Estimates, from a fitted model

Columns: ML-estimated polycrystalline shear modulus [GPa]; ML-estimated formation enthalpy per atom [eV/at.]; ML-estimated Debye θ [K]; ML-estimated bulk modulus [GPa]
F | 3.5 -0.22 157 4.01
hexagonal Al12N (P6/mmm) | 40 -0.14 461 81
Nd2Mn3Si3O12 | 59 -3.06 487 123
SrHg2I2O2 | 14 -1.25 138 34.6
Ga0.0006GeB0.0144C1.017 | 160 0.16 726 187
N5Ge3 | 190 -0.02 785 253
Er2InP2 | 40 -1.24 255 74
Co3Si2 | 90 -0.44 538 202
Cs0.98Rb0.02ZnBr3 | 6.0 -1.60 119 12.0
Pb0.2Sn0.8 | 16 -0.03 154 47.3
Fe0.96Ni0.04 | 75 0.02 453 155
Y3Fe4.6Mn0.4O12 | 72 -2.62 555 161
Dy2SrGa2O7 | 77 -3.14 478 160
Gd0.9Yb0.1 | 20 -0.07 162 31.9
tetragonal Zr2.7Ni2Sn0.3 (P42/mnm) | 53 -0.54 312 132
Ti2.95Mo0.05N1.29 | 110 -1.28 587 196
Al1.78Ga0.22O3 | 140 -3.35 922 241
MoC | 240 -0.19 756 351
Ti0.97Hf0.03C0.98 | 190 -0.97 898 242
Pd4Bi5.35Sn6.65 (Im-3) | 23 -0.30 172 73
Eu2YHo3O9 | 69 -3.81 397 147
Cu2SiO4 | 54 -1.79 479 96
GeCo3 | 67 -0.13 391 192
Zn0.95Ca0.05O2H2 | 17 -1.39 352 39.4